A fitted model's guesses for materials that may not exist (not simulated directly):

ML-r²SCAN+rVV10 run on film of ScAl3(110) [Pm-3m] on C(111) [Fd-3m] (remark: this method failed a lab check) finished: work per unit area to separate the interface into two free surfaces = 4.9 J m-2
ML-r²SCAN+rVV10 run on film of AlAs(110) [F-43m] on LaRhO3(100) [Pnma] (remark: this method failed a lab check) finished: work per unit area to separate the interface into two free surfaces = 2.5 J m-2
ML-r²SCAN+rVV10 run on film of Ta2Si(112) [I4/mcm] on AuSn(0001) [P63/mmc] (remark: this method failed a lab check) finished: work per unit area to separate the interface into two free surfaces = 3.1 J m-2
ML-r²SCAN+rVV10 run on film of ZrSiO4(110) [I41/amd] on PbTi3O7(001) [P21/m] (remark: this method failed a lab check) finished: work per unit area to separate the interface into two free surfaces = 1.2 J m-2
ML-r²SCAN+rVV10 run on film of Sm2O2S(0001) [P-3m1] on BaTe3(100) [P-421m] (remark: this method failed a lab check) finished: work per unit area to separate the interface into two free surfaces = 0.3 J m-2
ML-r²SCAN+rVV10 run on P63/mmc InGaO3(11-20) on P-4m2 Si3Ge(210) [diamond structure (310)] (remark: this method failed a lab check) finished: work per unit area to separate the interface into two free surfaces = 2.1 J m-2
ML-r²SCAN+rVV10 run on film of Sn(100) [I41/amd] on Sb2S3(101) [Pnma] (remark: this method failed a lab check) finished: work per unit area to separate the interface into two free surfaces = 0.4 J m-2
ML-r²SCAN+rVV10 run on film of Ba4Ta2O9(0001) [P63/m] on ThIr5(10-10) [P6/mmm], coincidence cell 2 (remark: this method failed a lab check) finished: work per unit area to separate the interface into two free surfaces = 1.6 J m-2
ML-r²SCAN+rVV10 run on Pm-3m YbHg(100) on I4/mmm WSi2(110) (remark: this method failed a lab check) finished: work per unit area to separate the interface into two free surfaces = 2.7 J m-2
ML-r²SCAN+rVV10 run on film of NbFeSb(110) [F-43m] on BaBr2(101) [Pnma] (remark: this method failed a lab check) finished: work per unit area to separate the interface into two free surfaces = 0.8 J m-2
ML-r²SCAN+rVV10 run on film of Y2BiO2(001) [I4/mmm] on NbRh3(111) [Pm-3m] (remark: this method failed a lab check) finished: work per unit area to separate the interface into two free surfaces = 3.5 J m-2
ML-r²SCAN+rVV10 run on film of PdAs2(111) [Pa-3] on Hf(0001) [P63/mmc] (remark: this method failed a lab check) finished: work per unit area to separate the interface into two free surfaces = 3.8 J m-2
ML-r²SCAN+rVV10 run on film of V6Si5(110) [Ibam] on BeSe(110) [F-43m] (remark: this method failed a lab check) finished: work per unit area to separate the interface into two free surfaces = 1.1 J m-2
ML-r²SCAN+rVV10 run on film of MgBr2(0001) [P-3m1] on HgI2(001) [P42/nmc] (remark: this method failed a lab check) finished: work per unit area to separate the interface into two free surfaces = 0.2 J m-2
ML-r²SCAN+rVV10 run on film of BaTiO3(010) [Amm2] on InSb(110) [F-43m] (remark: this method failed a lab check) finished: work per unit area to separate the interface into two free surfaces = 0.6 J m-2
ML-r²SCAN+rVV10 run on film of Nb(110) [Im-3m] on ZrIr3(110) [Pm-3m] (remark: this method failed a lab check) finished: work per unit area to separate the interface into two free surfaces = 5.9 J m-2
ML-r²SCAN+rVV10 run on film of CaCrO4(110) [I41/amd] on Au(100) [Fm-3m] (remark: this method failed a lab check) finished: work per unit area to separate the interface into two free surfaces = 0.7 J m-2
ML-r²SCAN+rVV10 run on film of LaRh2(111) [Fd-3m] on SnO2(101) [P42/mnm] (remark: this method failed a lab check) finished: work per unit area to separate the interface into two free surfaces = 3.2 J m-2
ML-r²SCAN+rVV10 run on film of GaN(10-10) [P63mc] on SnS(100) [Pnma] (remark: this method failed a lab check) finished: work per unit area to separate the interface into two free surfaces = 0.9 J m-2
ML-r²SCAN+rVV10 run on film of V2O5(001) [P21/m] on BAs(110) [F-43m] (remark: this method failed a lab check) finished: work per unit area to separate the interface into two free surfaces = 1.0 J m-2
ML-r²SCAN+rVV10 run on film of ZrTe5(010) [Cmcm] on ZnO(11-20) [P63mc] (remark: this method failed a lab check) finished: work per unit area to separate the interface into two free surfaces = 0.4 J m-2
ML-r²SCAN+rVV10 run on film of ZnGa2O4(100) [Fd-3m] on LiI(100) [Fm-3m] (remark: this method failed a lab check) finished: work per unit area to separate the interface into two free surfaces = 1.0 J m-2
ML-r²SCAN+rVV10 run on film of Nb3Si(100) [P42/n] on LaYO3(100) [Pnma] (remark: this method failed a lab check) finished: work per unit area to separate the interface into two free surfaces = 2.1 J m-2
ML-r²SCAN+rVV10 run on film of CuAl(001) [C2/m] on CdCN2(01-12) [R-3m] (remark: this method failed a lab check) finished: work per unit area to separate the interface into two free surfaces = 1.2 J m-2